| compound | space group | case | theory | remark | result |
|---|---|---|---|---|---|
| trigonal RbLaCl6 | P-31c | - | ML-HSE06 hybrid DFT | - | estimated least direct gap 4.58 eV |
| orthorhombic PbAm2O4 | Pbam | - | ML-r²SCAN+U | - | states at the Fermi level 0.429 per eV per atom |
| monoclinic BiScTeS2 | P21/m | - | ML-r²SCAN+rVV10 | - | elastic constant (C13) 24 GPa |
| SrAl10O16 | R3m | Al on Sr's site | ML-HSE06 hybrid DFT | further charges may be stable | transition level below conduction band (+1/0) 1.57 eV |
| orthorhombic MnGaAsPt | Ama2 | - | ML-r2SCAN meta-GGA | - | permittivity at 633 nm (ε1) 3.0 |
| rhombohedral Fe4TiNb3N8 | R-3m | - | ML-r2SCAN meta-GGA | - | interband ε2 (5 eV) 7.75 |
| AuZn5 | Cmmm | - | ML-r2SCAN meta-GGA | - | interband ε2 (0.5 eV) 83 |
| trigonal Ba8Pt7ZrTe8O48 | P312 | - | ML-r2SCAN meta-GGA | - | electron mass (in the ab plane) 3.0 m_e |